Estimated by a model fitted to DFT

crystal, symmetry, case, theory, remark, result
bixbyite Sc2O3, -, single Ni interstitial immediately neighbouring the Ba-on-Sc substitution, ML-HSE06, shallow levels aren't counted, 0/-1 thermodynamic level (from VBM) 3.74 eV
β-Ga2O3, -, Mo atom occupying a Ga site next to Si on the Ga site, ML-predicted HSE06, -, binding energy associated with Mo_Ga(+3) + Si_Ga(+1) → Mo_Ga–Si_Ga(+4) -0.87 eV
α-Al2O3, R-3c, complex of O at an interstitial site and Cl occupying one O site at nearest-neighbour separation, ML-predicted HSE06, -, fixed-charge binding energy (q = +2) -0.07 eV
ZnSe, -, "Ta on the Zn site paired with a Zn vacancy [-2], zinc-blende", surrogate r2SCAN, -, rate-limiting migration barrier 1.6 eV